Estimates, from a fitted model

For each compound: ML-estimated electron affinity [electron volts]; ML-estimated energy gap [eV]
RbCd2SnSb3 = 3.43, 0.42